According to ML-r²SCAN+rVV10 with HSE06 band edges, the Ir(111)/In₂O₃(011̄2) (corundum type) interface has a Schottky barrier height for electrons of 0.17 eV.

At the ML-r²SCAN+rVV10 with HSE06 band edges level, Na(110) on KBr(110) (rock salt structure) shows a Schottky barrier height for electrons of 0.94 eV.

At the ML-r²SCAN+rVV10 with HSE06 band edges level, the Al(001)/zabuyelite-type Li₂CO₃(001) interface shows a Schottky barrier height for electrons of 3.29 eV.

According to ML-r²SCAN+rVV10 with HSE06 band edges, the Ni(111)/bismite-type Bi₂O₃(010) interface has a Schottky barrier height for electrons of 1.27 eV.

According to ML-r²SCAN+rVV10 with HSE06 band edges, the Ga(010)/wurtzite-type BeO(101̄0) interface has a Schottky barrier height for electrons of 5.27 eV.

According to ML-r²SCAN+rVV10 with HSE06 band edges, the Ni(111)/scheelite-type HfGeO₄(001) interface has a Schottky barrier height for electrons of 2.09 eV.

At the ML-r²SCAN+rVV10 with HSE06 band edges level, the Ir(111)/orthorhombic perovskite-type NaTaO₃(010) interface shows a Schottky barrier height for electrons of 0.99 eV.

According to ML-r²SCAN+rVV10 with HSE06 band edges, the Os(0001)/fluorite-type BaF₂(111) interface has a Schottky barrier height for electrons of 3.66 eV.

According to ML-r²SCAN+rVV10 with HSE06 band edges, the NiAl(110)/BaO-ended cubic perovskite-type BaSnO₃(001) interface has a Schottky barrier height for electrons of -0.52 eV.

According to ML-r²SCAN+rVV10 with HSE06 band edges, the K(110)/Al₂O₃(100) (β-gallia type) interface has a Schottky barrier height for electrons of 0.93 eV.

According to ML-r²SCAN+rVV10 with HSE06 band edges, Pd(111) on Ca-ended CaTiO3(010) (orthorhombic perovskite structure) has a Schottky barrier height for electrons of 1.73 eV.

According to ML-r²SCAN+rVV10 with HSE06 band edges, the Rh(111)/litharge-type PbO(001) interface has a Schottky barrier height for electrons of 0.80 eV.

At the ML-r²SCAN+rVV10 with HSE06 band edges level, Ag(111) on NaCl(110) (rock salt structure) shows a Schottky barrier height for electrons of 2.84 eV.

According to ML-r²SCAN+rVV10 with HSE06 band edges, the Ir(111)/scheelite-type CaMoO₄(112) interface has a Schottky barrier height for electrons of 1.18 eV.

At the ML-r²SCAN+rVV10 with HSE06 band edges level, the Ca(001)/BaO-ended cubic perovskite-type BaZrO₃(001) interface shows a Schottky barrier height for electrons of 0.21 eV.

According to ML-r²SCAN+rVV10 with HSE06 band edges, the CuAu(101)/orthorhombic perovskite-type NaTaO₃(120) interface has a Schottky barrier height for electrons of 0.38 eV.

According to ML-r²SCAN+rVV10 with HSE06 band edges, the Ru(0001)/TiO₂(110) (rutile type) interface has a Schottky barrier height for electrons of 0.52 eV.

At the ML-r²SCAN+rVV10 with HSE06 band edges level, the W(110)/litharge-type SnO(001) interface shows a Schottky barrier height for electrons of -0.08 eV.

According to ML-r²SCAN+rVV10 with HSE06 band edges, the Pt(111)/olivine-type BeAl₂O₄(100) interface has a Schottky barrier height for electrons of 5.93 eV.

At the ML-r²SCAN+rVV10 with HSE06 band edges level, the Os(0001)/orthorhombic perovskite-type YAlO₃(100) interface shows a Schottky barrier height for electrons of 3.53 eV.

According to ML-r²SCAN+rVV10 with HSE06 band edges, Cu(111) on SrO(110) (rock salt structure) has a Schottky barrier height for electrons of 1.86 eV.

At the ML-r²SCAN+rVV10 with HSE06 band edges level, the Sb(0001)/cubic perovskite-type KMgF₃(110) interface shows a Schottky barrier height for electrons of 3.88 eV.

At the ML-r²SCAN+rVV10 with HSE06 band edges level, the Tl(0001)/monoclinic tungsten trioxide-type WO₃(1̄01) interface shows a Schottky barrier height for electrons of 0.07 eV.

At the ML-r²SCAN+rVV10 with HSE06 band edges level, the Os(0001)/lithiophosphate-type Li₃PO₄(010) interface shows a Schottky barrier height for electrons of 4.33 eV.

At the ML-r²SCAN+rVV10 with HSE06 band edges level, W(110) on GeO2(0001) (quartz structure) shows a Schottky barrier height for electrons of 0.83 eV.

According to ML-r²SCAN+rVV10 with HSE06 band edges, the W(110)/shcherbinaite-type V₂O₅(001) interface has a Schottky barrier height for electrons of 0.37 eV.

According to ML-r²SCAN+rVV10 with HSE06 band edges, the CuZn(110)/K-ended cubic perovskite-type KMgF₃(001) interface has a Schottky barrier height for electrons of 5.36 eV.

According to ML-r²SCAN+rVV10 with HSE06 band edges, the Pb(111)/bismite-type Bi₂O₃(010) interface has a Schottky barrier height for electrons of 1.12 eV.

At the ML-r²SCAN+rVV10 with HSE06 band edges level, the RuAl(110)/SiC(110) (zinc blende type) interface shows a Schottky barrier height for electrons of 0.68 eV.

According to ML-r²SCAN+rVV10 with HSE06 band edges, the Sr(111)/β-NaFeO2-type LiGaO₂(100) interface has a Schottky barrier height for electrons of 0.71 eV.

According to ML-r²SCAN+rVV10 with HSE06 band edges, the RuAl(110)/Ga₂O₃(0001) (corundum type) interface has a Schottky barrier height for electrons of 1.34 eV.

According to ML-r²SCAN+rVV10 with HSE06 band edges, the Mo(110)/scheelite-type PbWO₄(101) interface has a Schottky barrier height for electrons of 1.41 eV.